Approximate values from a learned model for possibly hypothetical materials (not first-principles results)

Calculations on Ba3La(CN2)2F5 (Cm) with ML-r2SCAN yield an electronic permittivity by r2SCAN of 3.09. Calculations on a Rh_i center in Ho2ScRhO6 (Pnma) with ML-r2SCAN with HSE06 band edges (remark: further charges may be stable; 4f levels left out) yield a transition level above valence band (+1/0) of 1.98 eV. Calculations on the Na2ReO3Cl3(100) surface (Pnma) (from the bulk band edges) with ML-r2SCAN+rVV10 yield an ionization energy of 7.39 eV. Calculations on Li4Ba3As4 (Immm) with ML-r2SCAN+rVV10 yield a formation energy of -1.11 eV/atom. Calculations on Pnma LaFeO3(100) on Pa-3 RuS2(100) with ML-r2SCAN+rVV10 with HSE06 band edges yield a valence offset (film less substrate) of -0.96 eV. Calculations on the GaAs/Ge0.53125Si0.46875 interface, coherently strained to (110)-oriented Ge with ML-HSE06 + SOC (remark: this method failed a lab check) yield a hole barrier from the first layer into the second of -0.26 eV. Calculations on a (010) slab of Zn(IO3)(OH) (Cc) with ML-PBEsol yield an ionization energy of 6.79 eV. Calculations on a V_Os center in marcasite-type OsTe2 with ML-r2SCAN with HSE06 band edges (remark: further charges may be stable) yield a transition level above valence band (0/-1) of 0.40 eV. With an ML model of a learned potential, we obtain for glassy Al2O3–Y2O3–SiO2 (51.4 mol% Al2O3, 39 mol% Y2O3, 9.5 mol% SiO2) a density of 3.93 g/cm³. With ML-r2SCAN, we obtain for a neutral V_Si center in BaTm6Si7O24 (P21/m) (Si-rich) a formation energy of 13.18 eV. With ML-r2SCAN, we obtain for a neutral V_Ti center in TiZn2Pt (P4/mmm) (Ti-rich) a formation energy of 1.80 eV. Calculations on K6Li4Ba5Mg5H30 (R-3m) with ML-r2SCAN yield an electronic permittivity by r2SCAN of 3.56. With ML-r2SCAN, we obtain for a neutral V_Y center in YTl3 (Pm-3m) (Y-rich) a formation energy of 1.52 eV. Calculations on Mn8Sn3GeF24 (Ibca) with ML-r2SCAN+U (remark: without LO-TO splitting) yield a highest zone-center phonon frequency of 503 cm-1. Calculations on the Si(111)/CrSi interface with ML-r2SCAN with HSE06 band edges (remark: this method failed a lab check) yield an electron barrier of 0.49 eV. With ML-r2SCAN+U+rVV10, we obtain for CuTeCl5 (P-1) a hole mass of 4.0 m_e. With ML-r2SCAN+rVV10 with HSE06 band edges, we obtain for a Hf(0001)/Pb-ended PbTiO3(100) stack an electron barrier of 0.53 eV. Calculations on a neutral P vacancy in NiPSe3 (R-3) (P-rich) with ML-r2SCAN+rVV10 yield a formation energy of 2.26 eV. With ML-r2SCAN with HSE06 band edges, we obtain for the GaN(000-1)/NiZn interface (remark: this method failed a lab check) an electron barrier of 1.50 eV. With ML-r2SCAN, we obtain for the VIr2Pt(010) surface (Ama2) a surface energy of 2.70 J/m2. Calculations on BeAl2SiN4 (Fddd) with ML-r2SCAN yield a formation energy of -1.35 eV/atom. With ML-r2SCAN, we obtain for pyrite-type IrTe2 (remark: without LO-TO splitting) a highest zone-center phonon frequency of 184 cm-1. With ML-r2SCAN+rVV10, we obtain for the Cd2P3Cl(11-2) surface (C2/c) an ionization energy of 5.43 eV. Calculations on a Pt(111)/YOF(0001) stack with ML-r2SCAN+rVV10 with HSE06 band edges yield an electron barrier of 4.34 eV.